# Learned estimates of DFT results for materials that may not exist (not first-principles results)

Calculations on Sr$_{2}$SnSe$_{4}$ (No. 40) with ML-r2SCAN+rVV10 yield an average electron effective mass of 0.49 m₀.
With ML-DFT-r2SCAN, we obtain for MnAlCr$_{4}$S$_{8}$ (No. 216) an incompressibility of 89 GPa.
With ML-r2SCAN+rVV10, we obtain for Al$_{2}$O$_{3}$-ZrO$_{2}$-P$_{2}$O$_{5}$ glass (41.4 mol% Al$_{2}$O$_{3}$ and 14.8 mol% P$_{2}$O$_{5}$, balance ZrO$_{2}$) (remark: a learned potential made the glass) an elastic modulus (E) of 116 GPa.
Calculations on CaO-Y$_{2}$O$_{3}$ glass (33.3 mol% Y$_{2}$O$_{3}$, balance CaO) with ML-r2SCAN+rVV10 (remark: a learned potential made the glass) yield an elastic modulus (E) of 87 GPa.
With ML-r2SCAN+rVV10 with HSE06 band edges, we obtain for the CaS(100)/IrF$_{3}$(10$\bar{1}$4) interface a valence-band offset (CaS minus IrF$_{3}$) of -0.21 eV.
With ML-DFT-r2SCAN, we obtain for Ti3AlC2 (P63/mmc) (remark: without LO-TO splitting) an ω$_{max}$(Γ) of 680 1/cm.
With ML-DFT-r2SCAN, we obtain for Ti$_{2}$Sb$_{2}$W (No. 12) a predicted bandgap energy of 0.00 eV.
With ML-DFT-r2SCAN, we obtain for a (311)-oriented Na$_{2}$SnH$_{6}$ surface (No. 225) an ionisation energy of 5.14 eV.